Estimates, from a fitted model

Columns: ML-estimated thermal conductivity λ [W/(m K)]; ML-estimated melting point [K]; ML-estimated compression modulus [GPa]
tetragonal LiBiCl₄ (I4₁/a, No. 88) 0.62 652 28.3
B₂Rh 49.4 1771 260
Ba₂SnTe₄ 0.62 1271 21.6
Li₀.₆Sn₁.₉Mg₀.₁As₂ 2.79 848 44.6
Ca₃GaSb₃ 1.48 1355 41.3
RbAsF₄ 0.88 472 11.9
KBiTe₂ 0.78 1030 28.4
Ba₂Cu₃F₁₀ 1.55 1105 54
Hf₃Ni₃P₄ 6.2 1985 181
BaIn2GeS6 0.82 1267 38.2
Sm₂C₂O₇ 1.53 1466 106
Na₀.₁₅Cu₀.₈₅O 3.50 1239 111
KFe₂As₂H₅O₁₁ 3.07 888 60
Ca₀.₉₅₄Sr₀.₀₅Zn₀.₉₈₂Fe₀.₀₁₁Mn₀.₀₀₃C₂O₆ 3.44 1238 101
trigonal ErMg₂Zr₂ (P3̄m1, No. 164) 16.1 1306 58
trigonal Ta₀.₈Ti₁.₂C₀.₉₈₅ (P3̄m1, No. 164) 32.6 2629 197